# Properties predicted by machine learning for known or invented materials

[ML-DFT-r2SCAN] Mg2ZnPAs (P3m1): formation enthalpy = -0.64 eV/atom
[ML-r2SCAN+rVV10] Ba2Pd3InSb4 (P-4m2): formation enthalpy = -0.81 eV/atom
[ML-DFT-r2SCAN] KAlSiAg2O5 (P1): formation enthalpy = -2.08 eV/atom
[ML-DFT-r2SCAN] Rb3Ba5Ni4Al4O24 (P-6m2): formation enthalpy = -2.16 eV/atom